All results below come from a machine-learned surrogate that estimates what the named method would give; none is a calculation or measurement. Some random noise has been added.

Using estimated r2SCAN+rVV10, we find that the relaxed work of separation (impurity left on the energetically preferred surface) for CoAl(110) in contact with Co-ended FeSi-type CoSi(111) across an interface containing Cl at 0.71 monolayer coverage (remark: this method has passed no lab check, and failed one on pairs that react) is 1.1 J/m².
The estimated HSE06 result for the defect binding energy (pair and separate parts all uncharged, positive means bound) of the nearest-neighbour pair of Fe substituting for Ge and one Li atom in place of a host Ge atom in SiGe (F-43m) is about 0.8 eV.
The value we adopt for the estimated HSE06 defect binding energy (pair and separate parts all uncharged, positive means bound) of Co at an interstitial site immediately neighbouring a single Fe interstitial in InGaZnO4 is 0.08 eV.
Note that the estimated HSE06 neutral-pair binding energy for interstitial N and substitutional Zn on the Sc site on neighbouring sites in bixbyite Sc2O3 is 1.3 eV.
For the defect-pair binding energy (all species neutral, positive for attraction) of the nearest-neighbour configuration of Cu substituting for Si and a single Zr atom replacing Ge in SiGe, ordered as zinc blende (the real alloy is random), estimated HSE06 yields 1.6 eV.
Q: What is the estimated r2SCAN segregation energy (dopant energy at the best interface site minus that inside the semiconductor) for Sn on a host lattice site placed at the ScRh-on-Si(001) interface (remark: an idealized interface)? A: about -0.4 eV.
For Ag(111) in contact with Ta2O5(100) (B-type pentoxide structure) across an interface containing an amount of S equivalent to 0.47 ML (remark: this method failed a lab check: a work of adhesion's change between two substrates), the impurity-modified work of separation expected from estimated r2SCAN+rVV10 is 0.4 J/m².
Note on the Mn_i defect at the YPb2/Si(111) interface (remark: an idealized interface): segregation energy (minimum dopant energy over interface sites minus its energy within the semiconductor) with estimated r2SCAN is about -1.22 eV.
Note that the estimated r2SCAN+rVV10 relaxed work of separation (cost per unit area of detaching the film, with the impurity on the more favourable face) for a film of Pt(111) on rock salt-type VN(001) with 3.3 atoms of F per square nanometre at the interface (remark: this method has passed no lab check, and failed one on pairs that react) is about 0.8 J/m².
The estimated r2SCAN number for the work of separation after relaxation of Fe(110) on caesium chloride-type RuSi(110) with 12.5 atoms of S per square nanometre trapped beneath the film (remark: not checked against measurements) is 0.8 J/m2.
Here the interfacial work of separation (both surfaces relaxed, impurity retained by the one that binds it more strongly) for In(101) in contact with MgF2(110) (rutile structure) across an interface containing C at 0.55 monolayer coverage (remark: this method failed a lab check: a work of adhesion's change between two substrates) is given by estimated r2SCAN+rVV10 as about 0.61 J/m².
The estimated r2SCAN+rVV10 value of the relaxed adhesion energy (work per area to split the interface, minimized over which surface keeps the impurity) for Li3PO4(110) (lithiophosphate structure) coated with Sn(100), with 0.33 ML of N at the boundary (remark: this method failed a lab check: a work of adhesion's change between two substrates) is 0.5 J/m2.
Using estimated r2SCAN+rVV10, we find that the impurity-modified work of separation for Ru(0001) on rock salt-type SrO(110) with an amount of O equivalent to 3/4 ML where the two meet (remark: this method failed a lab check: a work of adhesion's change between two substrates) is 1.3 J/m2.
